Please note that all values here are machine-learned estimates of the indicated method's results, not actual calculations or measurements. Some random noise has been added.

The table lists the ML-predicted r2SCAN+rVV10 relaxed work of adhesion for the Sn(100)/rock salt-type ZrN(001) interface after the addition of 9.5e14 atoms/cm² of Mn (remark: this method has passed no lab check, and failed one on pairs that react) as about 3.1 J m-2.
ML-predicted r2SCAN meta-GGA predicts the relaxed work of separation for Cu(111) in contact with MnP-type NiGe(011) across an interface containing 14.0 atoms of N per square nanometre (remark: not checked against measurements) to be about 0.1 J m-2.
In this work, the separation energy per unit area (after relaxation, impurity kept on the side that minimizes the energy) for the Cr(110)/rock salt-type KCl(110) junction incorporating C impurities at 2.7e14 cm⁻² (remark: not checked against measurements) at the ML-predicted r2SCAN meta-GGA level is 0.1 J m-2.
If you need the work of separation for Sr(001) on CrB-type YSi(010) with 9.8 atoms of S per square nanometre between them (remark: this method has passed no lab check, and failed one on pairs that react), ML-predicted r2SCAN+rVV10 gives 0.49 J m-2.
The ML-predicted r2SCAN+rVV10 data give the film-substrate work of separation (including relaxation, with the impurity remaining on the surface where it is more stable) for the interface between Pd(111) and tungsten carbide-type MoC(10-10) containing 1.2e15 atoms/cm² of N (remark: this method has passed no lab check, and failed one on pairs that react) as 1.41 J m-2.
